# Predictions of a model fitted to DFT (not simulated directly)

| crystal | space group | system | functional | remark | result |
|---|---|---|---|---|---|
| F-43m TaRuSb (110)/F-43m ZnS (111)A stack, fit 2 | - | - | ML-r2SCAN+rVV10 | this method failed a lab check | work of separation 1.53 J/m² |
| Cl4MgN2 | C2/m, monoclinic | - | ML-r2SCAN+U+rVV10 | - | hole effective mass 3.4 m0 |
| CdSe4Sr3 | P3m1, trigonal | V_Se[0], Se-rich | ML-r2SCAN | - | formation energy 3.28 eV |
| In0.75Al0.25P0.9375Sb0.0625/GaAs heterostructure, (001) orientation, at the in-plane lattice constant of AlP | - | - | ML-HSE06 + spin-orbit coupling | this method failed a lab check | CBM of GaAs relative to In0.75Al0.25P0.9375Sb0.0625 0.22 eV |
| O5SrZr2 | Pnma, orthorhombic | - | ML-r2SCAN | - | optical permittivity ε_opt 3.97 |
| P2_1/c Ca3WO6 (10-1)/Fd-3m Si (100) stack, fit 3 | - | - | ML-r2SCAN+rVV10 | this method failed a lab check | work of separation 1.75 J/m² |
| Mo2B on Si(111), with segregated Y | - | - | ML-r2SCAN with HSE06 band edges | this method failed a lab check | φBn 0.30 eV |
| Hf5In3N | P63/mcm | neutral N vacancy, N-rich | ML-r2SCAN | - | formation energy 3.61 eV |
| CuGe3Rh2Ti15 | R3m, rhombohedral | - | ML-r2SCAN | - | predicted band gap 0.00 eV |
| PbZrxTi1−xO3 (x = 0.75)/SrZrO3 heterostructure, (001) orientation, at the in-plane lattice constant of SrTiO3 | - | - | an ML model of a dielectric-dependent hybrid + spin-orbit coupling | this method failed a lab check | VBM of PbZr0.75Ti0.25O3 relative to SrZrO3 1.40 eV |
| In2O3 | Ia-3, cubic | Zr_In | ML-HSE06 | further charges may be stable | ε(+/0) − Ev 2.57 eV |
| La4PdPtSnZn5 | Cmcm, orthorhombic | - | ML-r2SCAN | - | E_form -0.69 eV/atom |